Machine-learning estimates, not calculations

beta-Ga2O3, Sb_Ga-Se_O pair | surrogate HSE06 (remark: shallow levels aren't counted) | location of ε(+4/+2) above the valence band edge 0.78 eV
wurtzite AlN, 1NN complex of the Ga-on-N substitution with the C-on-N substitution | surrogate HSE06 (remark: shallow levels aren't counted) | E(+1/0) − E_VBM 2.27 eV
diamond cubic Si [Fd-3m], interstitial Li next to interstitial vanadium (V, which isn't a vacancy) | surrogate hybrid DFT (HSE06) (remark: shallow levels aren't counted) | transition level ε(+/0) measured from the VBM 0.89 eV
zinc-blende InP, Ca on In's site next to Ca on In's site | surrogate HSE06 | binding energy with pair and constituents neutral -0.02 eV
α-quartz SiO2 [P3221], Fe occupying one Si site immediately neighbouring one Sn atom in place of a host Si atom | ML-HSE06 (remark: shallow levels aren't counted) | transition level above valence band (-1/-2) 7 eV
zinc-blende GaP [F-43m], Sb on Ga's site next to Si on Ga's site | ML-predicted HSE06 (remark: shallow levels aren't counted) | transition level above valence band (+3/+1) 0.89 eV
α-Al2O3, nearest-neighbour pair of Ga on the O sublattice and Ta substituting for Al | ML-estimated HSE06 (remark: shallow levels aren't counted) | +5/+3 thermodynamic level (from VBM) 2.03 eV
quartz-type GeO2, nearest-neighbour configuration of one K atom in an interstitial position and N at an interstitial site | ML-predicted HSE06 | binding energy (attraction positive) for K_i(+1) + N_i(-2) → K_i–N_i(-1) 2.54 eV
diamond, complex of Ge on the C sublattice and an extra Mn atom between lattice sites at nearest-neighbour separation | ML-HSE06 (remark: shallow levels aren't counted) | transition level for 0/-1 relative to the VBM 4.86 eV
wurtzite GaN [P63mc], single Ti atom replacing Ga and an interstitial Na atom side by side | ML-HSE06 (remark: shallow levels aren't counted) | +2/+1 level relative to the VBM 2.33 eV
hcp Co, P_Co–V_Co pair | ML-predicted r2SCAN | diffusion barrier 0.86 eV
CuAu-I ordered InGaAs2, La_In-W_Ga pair, an ordered alloy | ML-predicted HSE06 | binding energy of the neutral pair 0.07 eV